This document contains no calculations or measurements, only machine-learned estimates of what each named method would give. Some random noise has been added.

Checked the ML-estimated HSE06 E_bind (positive = bound) for neutral defects for the complex formed by a titanium-for-tin substitution and manganese in an interstitial position in tetragonal SnO and got 0.12 eV.
What does ML-estimated HSE06 give for the pair stabilization energy (energy saved by combining two neutral defects into a neutral complex) of the Br-on-S substitution in the first coordination shell of one Cr atom adsorbed on the sheet in 1L MoS2? 2.3 eV.
For the binding energy Eb (neutral pair from neutral constituents, energy released on pairing) of a complex of Al incorporated on the Si sublattice and the Cl interstitial (Al_Si–Cl_i) in Si2N2O (Cmc21), ML-estimated HSE06 yields about 1.54 eV.
At the ML-estimated HSE06 level, the complex binding energy (positive if bound) for neutral defects for the Ru interstitial paired with the N interstitial in 4H-silicon carbide is 3.01 eV.
The entry for a complex of the Ag interstitial and a Sb-for-As substitution in CuAu-I ordered InGaAs$_{2}$ (P$\bar{4}$m2, No. 115, ordered alloy) records the ML-estimated HSE06 E$_{bind}$ (isolated defects minus complex) for neutral pair from neutral constituents as 0.5 eV.
For a vacancy of In next to Te on As's site in CuAu-I ordered InGaAs2 (P-4m2, an ordered alloy), the ML-estimated HSE06 E$_{b}$ (neutral defects, energy cost of separating the pair) is about 1.2 eV.
In ML-estimated HSE06, the complex binding energy (neutral defects, isolated defects minus complex) associated with a defect pair of a tellurium-for-oxygen substitution and the tungsten interstitial in o-HfO2 (Pca21) is about 0.3 eV.
The predicted binding energy Eb (energy released on pairing) for neutral pair from neutral constituents for a complex of a bismuth substitutional on oxygen and the sodium interstitial in sinoite (disilicon dinitride oxide), using ML-estimated HSE06, is 3.1 eV.
The ML-estimated HSE06 result for the binding energy for neutral defects (energy released on pairing) of the Mn–O complex (Mnᵢ–Oᵢ) in cassiterite (tin dioxide) is 2.6 eV.
Within ML-estimated HSE06, the binding energy (positive if they attract) (between neutral defects) for a vacancy of O next to Se on O's site in HfO2 (Pca21) comes to 0.9 eV.
